# Predictions of a model fitted to DFT

formula; functional; remark; work of separation [J/m²]
Ni(111) on top of TaN-terminated Ta2N(10−11) (ε-Fe2N structure); ML-r2SCAN+rVV10; this method failed a lab check; 3.41
Cu(001) on top of Hf-terminated HfB2(0001) (aluminium diboride structure); ML-r2SCAN+rVV10; this method failed a lab check; 4.31
K(110) on top of NbSi2(0001) (C40 structure); ML-r2SCAN+rVV10; this method failed a lab check; 0.88
Ce(001) on top of TiSi-terminated Ti5Si3(10−11) (Mn5Si3 structure); ML-r2SCAN+rVV10; this method failed a lab check; 2.90
Sb(0001) on top of PtSi(210) (MnP structure); ML-r2SCAN+rVV10; this method failed a lab check; 0.99
Tl(0001) on top of TiSi2(010) (C49 structure); ML-r2SCAN+rVV10; this method failed a lab check; 1.18
Cr(110) on top of Ga2O3(100) (β-gallia structure); ML-r2SCAN+rVV10; this method failed a lab check; 1.44
Ni(111) on top of Ti-terminated Ti2AlN(0001) (211 MAX structure); ML-r2SCAN+rVV10; this method failed a lab check; 5.62
Pt(111) on top of LaAlO3(10−10) (rhombohedral perovskite structure); ML-r2SCAN+rVV10; this method failed a lab check; 1.13
La(001) on top of ZrO2-terminated BaZrO3(001) (cubic perovskite structure); ML-r2SCAN+rVV10; this method failed a lab check; 1.60
Ta(110) on top of SrF2(111) (fluorite structure); ML-r2SCAN+rVV10; this method failed a lab check; 0.61
Ni(001) on top of ZnWO4(010) (wolframite structure); ML-r2SCAN+rVV10; this method failed a lab check; 1.33